Output of a DFT surrogate for real and hypothetical materials (not simulated directly).

formula	space group	system	method	remark	result
Ga2RuY	Pnma, orthorhombic	-	ML-DFT (r2SCAN)	-	Drude plasma frequency 1.98 eV
interface between Ti3Pd5 and 6H-SiC(000-1)	-	-	ML-r2SCAN with HSE06 band edges	this method failed a lab check	φ_Bn 1.20 eV
Nb2Se	P4/nmm, tetragonal	-	ML-r2SCAN+rVV10	without LO-TO splitting	highest-frequency Γ mode without LO–TO splitting 249 cm^-1
Zn4Y3Ba	P4/mmm, tetragonal	-	ML-DFT (r2SCAN)	-	predicted band gap E_g 0.00 eV
HgMnN4F4	P-1, triclinic	-	ML-hybrid DFT (HSE06)	-	predicted band gap E_g 3.80 eV
Pm-3m Ti3AlC(100) on Ia-3 La2O3(110)	-	-	ML-r2SCAN+rVV10 with HSE06 band edges	this method failed a lab check	φ_Bn 0.99 eV
Ga3LuY4O12	P-1, triclinic	-	ML-hybrid DFT (HSE06)	-	predicted band gap E_g 5.96 eV
glassy SiLaScOxNy (Si:La:Sc = 42:36:22, O:N = 66:34)	-	-	ML-DFT (r2SCAN)	a learned potential made the glass	predicted electronic band gap taking tail states into account 3.07 eV
Cu2AgB2Rh9C	P2, monoclinic	-	ML-DFT (r2SCAN)	-	heat of formation -0.08 eV atom⁻¹
Sr3GeN2 (100) surface	P4/mbm, tetragonal	-	ML-DFT (r2SCAN)	-	work function φ 2.31 eV
Ti3Ni8Sn4O20	P21/c	(11-1) surface	ML-RPBE	-	adsorption energy of atomic oxygen at the GGA-RPBE level 0.81 eV
amorphous B65Y29Ni6 oxide	-	-	ML-r2SCAN+rVV10	a learned potential made the glass	density ρ 3.44 g/cc
tantalum diboride (0001) (P6/mmm) on Ba2PCl(0001) (R-3m)	-	-	ML-r2SCAN+rVV10	this method failed a lab check	separation work 0.75 J m-2
Ra4Ca8Cd3Te15	P-1	(100) surface, from the bulk band edges	ML-DFT (r2SCAN)	-	ionization energy 4.72 eV
Co2Zr3N (210) surface	P4_132, cubic	-	ML-DFT (r2SCAN)	-	surface formation energy 2.11 J m-2
Pb3Po2I2	C2/m, monoclinic	-	ML-r2SCAN+rVV10	-	B_0 22.3 GPa
MnMoP (101) surface	P2_1/m, monoclinic	-	ML-RPBE	-	adsorption energy of atomic hydrogen at the GGA-RPBE level -0.69 eV
MgCuBaF6	P-1, triclinic	-	ML-r2SCAN and HSE06	-	static dielectric constant κ 8.1
a-SiO2/(Ta,P)O_x/a-HfO2 (Ta:P = 75:25 in the interlayer)	-	-	ML-DFT (r2SCAN)	a learned potential made the glass; this method failed a lab check; the HfO2 is largely crystalline	V_t shift -0.307 V
Sn3Ba4O10	I4/mmm, tetragonal	chlorine substituting for oxygen	ML-r2SCAN with HSE06 band edges	further charges may be stable	(+/0) charge transition level above the VBM 3.10 eV
bilayer of CsHg5Cl11	-	-	ML-r2SCAN+rVV10	this method failed a lab check	interfacial work of separation 0.375 J m-2
Si3SnS8	R-3m, rhombohedral	-	ML-r2SCAN+rVV10	-	electron effective mass 0.46 m_0
BiAgMg	F-43m, cubic	-	ML-DFT (r2SCAN)	-	predicted band gap E_g 0.00 eV
Gd3GaS6	Cmc21	-	ML-r2SCAN+rVV10	-	hole mass 0.98 m_0
amorphous Al56B26Si18 oxynitride with 12% N	-	-	ML-r2SCAN+rVV10	a learned potential made the glass	ΔE_f -2.73 eV atom⁻¹
antimony(0001)/rhombohedral perovskite-structured lanthanum aluminate (10−10)	-	-	ML-r2SCAN+rVV10 with HSE06 band edges	-	φ_Bn 2.23 eV
C30H37NO6 (101) surface	P1, triclinic	from the bulk band edges	ML-hybrid DFT (HSE06)	-	ionization energy 6.02 eV
MnBr2	P-3m1	at 300 K	ML-r2SCAN+U+rVV10	-	lattice thermal conductivity without isotope scattering 3.02 W m⁻¹ K⁻¹
interface between dinickel boride and zinc telluride (110)	-	-	ML-r2SCAN with HSE06 band edges	this method failed a lab check	φ_Bn 1.02 eV
BaCl2 (110) surface	P4_2/mnm, tetragonal	-	ML-DFT (r2SCAN)	-	ionization energy 7.28 eV
MnCoSb4	C222_1, orthorhombic	-	ML-DFT (r2SCAN)	-	B_0 72 GPa
fcc Ag	-	isolated Ru solute atom	ML-DFT (r2SCAN)	-	solution enthalpy referenced to the pure solute element 2.03 eV